RbCaI3 in P63/mmc
functional: ML-r2SCAN+rVV10
electron mass (along c): 0.82 m_e

Ca4PtGa3 in P4/mmm
functional: ML-DFT (r2SCAN)
plasmonic quality −ε1/ε2 at 633 nm: 1.23

Ta2Nb2Au in I222
functional: ML-DFT (r2SCAN)
cohesive energy with spin-orbit coupling: 6.33 eV/atom

Y3BaSbSe3 in No. 160
functional: ML-r2SCAN+rVV10
states at Fermi level: 0.372 per eV per atom

IrHoLaO6 in No. 2, at T = 300 K
functional: ML-DFT (r2SCAN)
median free path (heat carriers): 27.0 nm

ordered Cs0.5Na0.5H in No. 148
functional: ML-DFT (r2SCAN)
cohesive energy: 1.85 eV/atom

scandium tantalate in No. 30, Ti-on-Ta substitution
functional: ML-hybrid DFT (HSE06)
remark: further charges may be stable
transition level below conduction band (+1/0): 4.41 eV

CrV4Se8 in F-43m
functional: ML-DFT (r2SCAN)
longitudinal sound speed: 4.29 km/s